# Output of a DFT surrogate for known or invented materials (not first-principles results)

According to ML-r²SCAN, quasi-harmonic to first order, NiIr4 (I4/m) has a r2SCAN-calculated average linear thermal expansivity at T = 300 K of 7.3 10⁻⁶/K.

At the ML-HSE06 with spin–orbit coupling level, In0.75Al0.25As0.75Sb0.25/InAs on GaSb(001) (remark: this method failed a lab check) shows a barrier height for holes going from In0.75Al0.25As0.75Sb0.25 to InAs of 0.12 eV.

According to ML-r²SCAN+rVV10, Ca11InSb9 (Iba2) has a hole eff. mass of 0.44 m_0.

At the ML-r²SCAN+rVV10 level, the (101) surface of Ta11W5Mg (P4/nmm) shows a work function φ of 4.10 eV.

According to ML-HSE06 with spin-orbit coupling where it matters, SbNiGe10O24 (R32) (carriers: electrons) has a CBM effective mass of 7.5 m_0.

At the ML-r²SCAN level, Sr7BiPd11 (Cmce) shows a G-modulus of 24.0 GPa.

At the ML-r²SCAN with HSE06 band edges level, the Ta2Se/Ge(100) interface (remark: this method failed a lab check) shows an n-type Schottky barrier height of 0.54 eV.

At the ML-r²SCAN+rVV10 with HSE06 band edges level, the Rh(001)/orthorhombic perovskite-structured NaTaO3(120) interface shows an n-type Schottky barrier height of 0.75 eV.

At the ML-r²SCAN level, MgBeSi2N4 (I-4) shows a formation energy from the elements of -1.28 eV/atom.

According to ML-r²SCAN+rVV10, an Ibam Na3AgO2(110)/P6/mmm HfB2(10-11) stack (remark: this method failed a lab check) has a W_sep of 2.22 J/m2.

According to ML-r²SCAN+U, Sr4MgFe5O15 (P4/m) has a G-modulus of 104 GPa.

At the ML-r²SCAN+rVV10 with HSE06 band edges level, the P63/mmc BN(0001)/F-43m GaAs(110) interface shows a barrier height for holes going from BN to GaAs of -1.63 eV.

According to ML-HSE06, Ba3InC9N3F4 (P-3m1) has a predicted bandgap of 0.07 eV.

At the ML-r²SCAN with HSE06 band edges level, chlorine substituting for oxygen (Cl_O) in Mg5ZnO6 (C2/m) (remark: further charges may be stable) shows an E(+/0) - E_VBM of 5.48 eV.

According to ML-r²SCAN, Zr6FeAu (I4/mmm) has a G-modulus of 43.1 GPa.

At the ML-r²SCAN on a learned potential's paths level, v_O migration in Ti2CO6 (Pca21) (ion charge: -2, path: the easiest) shows an activation energy for migration of 0.82 eV.